Estimates for ideal, clean interfaces

cubic LaMg2 (100) on cubic Pd3Sn (100) by estimated r2SCAN+rVV10 => work of separation W_sep 3.4 J/m²
orthorhombic Ru5Si3 (010) on hexagonal VB2 (10-12) by estimated r2SCAN+rVV10 => work of separation W_sep 4.6 J/m²
R-3m PtCoO2(01-12) on P212121 Ag2SiO3(010) by estimated r2SCAN+rVV10 (remark: this method failed a lab check: work of separation) => work of separation W_sep 1.2 J/m²
monoclinic CoGe (100) on cubic Rb2SnCl6 (100) by estimated r2SCAN+rVV10 (remark: this method failed a lab check: work of separation) => work of separation W_sep 0.3 J/m²
orthorhombic TcP3 (100) on orthorhombic Si2N2O (110) by estimated r2SCAN+rVV10 => work of separation W_sep 1.5 J/m²
hexagonal Re (0001) on cubic CsF (100) by estimated r2SCAN+rVV10 (remark: this method failed a lab check: work of separation) => work of separation W_sep 0.5 J/m²
cubic Co2MnGa (110) on bcc V (110) by estimated r2SCAN+rVV10 => work of separation W_sep 5.3 J/m²
P6222 TaGe2(10-11) on R-3 MnTiO3(01-12) by estimated r2SCAN+rVV10 (remark: this method failed a lab check: work of separation) => work of separation W_sep 1.5 J/m²
tetragonal Rb2CaH4 (001) on cubic ZnSe2 (100) by estimated r2SCAN+rVV10 => work of separation W_sep 0.3 J/m²
CuZn (110)/Y2O3 (110) stack by estimated r2SCAN+rVV10 (remark: this method failed a lab check: a work of adhesion's change between two substrates) => work of separation W_sep 1.1 J/m²
bcc Cr (110) on C-type Lu2O3 (110) by estimated r2SCAN+rVV10 (remark: this method failed a lab check: work of separation) => work of separation W_sep 1.7 J/m²
Pm-3m NiAl(111) on Fm-3m K2Pt(111) by estimated r2SCAN+rVV10 (remark: this method failed a lab check: work of separation) => work of separation W_sep 1.7 J/m²
rhombohedral SbI3 (0001) on rhombohedral Ca2AsI (0001) by estimated r2SCAN+rVV10 => work of separation W_sep 0.2 J/m²
La(111) on Mo2C(110) (ζ-Fe2N structure) by estimated r2SCAN+rVV10 (remark: this method has passed no lab check, and failed one on pairs that react) => work of separation W_sep 3.3 J/m²
hexagonal Sr (0001) on hexagonal ScB2 (11-20) by estimated r2SCAN+rVV10 => work of separation W_sep 2 J/m²
C49 ZrSi2 (010) on rock-salt ThP (100) by estimated r2SCAN+rVV10 => work of separation W_sep 1.9 J/m²